Predictions of a model fitted to DFT for possibly hypothetical materials (not first-principles results).

Compound, Symmetry, System, Theory, Remark, Result
Zr₂N₂Se, "P6₃/mmc, #194", "Al substitutional on Zr (AlZr), under the most favorable growth conditions for the defect", ML-r²SCAN with HSE06 band edges, further charges may be stable, ΔHf (EF = E_VBM + Eg/2) 2.23 eV
hexagonal aluminum nitride (10-10)/orthorhombic molybdenum trioxide (100), -, -, ML-r²SCAN+rVV10 with HSE06 band edges, -, valence band offset ΔEv (positive if lower in the substrate) 1.70 eV
Ag2HgSiSe4, I-4, (101) surface, ML-r²SCAN+rVV10, -, surface energy 0.36 J m⁻²
SrSi₂O₄, "I4₁/amd, #141", -, ML-HSE06, -, predicted bandgap 4.38 eV
Tl₃La/amorphous zirconia, -, -, ML-r²SCAN, a learned potential made the glass; this method failed a lab check, gate electrode EWF 3.60 eV
Ir(111) on Nb2C(01−11) (anti-CdI2 structure), -, -, ML-r²SCAN+rVV10, this method failed a lab check, work of separation 4.82 J m⁻²
CaFe2O4-type BaLa₂O₄, -, -, ML-r²SCAN+rVV10, -, predicted bandgap 3.53 eV
CaNiV₂O₇, "P-1, #2", T = 300 K, ML-r²SCAN+U, -, lattice thermal conductivity κ_pure of isotopically pure material 2.83 W/(m K)
monoclinic SrBi₂O₄ (100)/cubic lithium hydride (100), -, -, ML-r²SCAN+rVV10 with HSE06 band edges, -, valence band offset ΔEv (positive if lower in the substrate) -0.88 eV
LaGa₀.₇₅Sc₀.₂₅O₃/lanthanum yttrium oxide heterostructure (substrate: PbSnO₃(001)), -, -, an ML model of a dielectric-dependent hybrid + spin-orbit coupling, this method failed a lab check, conduction band offset ΔEc (positive if lower in the first layer) 0.66 eV
CaGa₁₂O₁₉, "P6₃/mmc, #194", "neutral missing O atom (VO), O-rich regime", ML-r²SCAN, -, energy of formation 4.55 eV
Ag₃VO₄, "P6₃, #173", "neutral missing O atom (Va_O), O-rich regime", ML-r²SCAN, -, energy of formation 2.89 eV
P4/nmm SmSF(001) on Pm-3m Sr3SnO(110), -, -, ML-r²SCAN+rVV10, this method failed a lab check, work of separation 0.82 J m⁻²
Hf3Si on amorphous ZrO2, -, -, ML-r²SCAN, a learned potential made the glass, unrelaxed work of adhesion 3.91 J m⁻²
ZrNi₂Ga/α-Ga₂O₃ (0001), -, -, ML-r²SCAN with HSE06 band edges, this method failed a lab check, electron Schottky barrier 0.17 eV
Sr₄ZnIn, "P4/mmm, #123", -, ML-r²SCAN, -, bulk modulus B0 20.3 GPa